Machine-learning estimates, not calculations

{"formula": "cubic SrPd2(111) covered by hexagonal CrSb(0001)", "xc": "ML-r2SCAN+rVV10", "work of separation [J/m²]": 1.71}
{"formula": "cubic Cu3TaS4(110) covered by cubic KMgF3(110)", "xc": "ML-r2SCAN+rVV10", "work of separation [J/m²]": 0.68}
{"formula": "Pm-3m ScPt3(110) on P-421c Pd4Se(100)", "xc": "ML-r2SCAN+rVV10", "work of separation [J/m²]": 3.66}
{"formula": "antiperovskite Ti3AlC(111) covered by hexagonal Ti2InN(0001)", "xc": "ML-r2SCAN+rVV10", "work of separation [J/m²]": 5.93}
{"formula": "monoclinic YNbO4(010) covered by orthorhombic Ti6Ge5(010)", "xc": "ML-r2SCAN+rVV10", "remark": "this method failed a lab check: work of separation", "work of separation [J/m²]": 1.15}
{"formula": "cubic PtAl(110) covered by hexagonal Re(0001)", "xc": "ML-r2SCAN+rVV10", "work of separation [J/m²]": 3.61}
{"formula": "tetragonal BaSrTi2O6(100) [perovskite (110)] covered by tetragonal SnO2(100)", "xc": "ML-r2SCAN+rVV10", "work of separation [J/m²]": 2.01}
{"formula": "rutile RuO2(110) covered by rhombohedral Sb(0001)", "xc": "ML-r2SCAN+rVV10", "work of separation [J/m²]": 0.97}
{"formula": "cubic MnO(100) covered by CrB-type NiB(010)", "xc": "ML-r2SCAN+rVV10", "remark": "this method failed a lab check: work of separation", "work of separation [J/m²]": 1.29}
{"formula": "rhombohedral KNdTe2(10-11) covered by cubic FeNi3(111)", "xc": "ML-r2SCAN+rVV10", "remark": "this method failed a lab check: work of separation", "work of separation [J/m²]": 1.12}
{"formula": "P2/c ScTaO4(110) on R-3m Ca2AsI(10-14)", "xc": "ML-r2SCAN+rVV10", "work of separation [J/m²]": 0.88}
{"formula": "cubic Mg2Sn(110) covered by rhombohedral Ba3Nb2O8(01-12)", "xc": "ML-r2SCAN+rVV10", "work of separation [J/m²]": 0.76}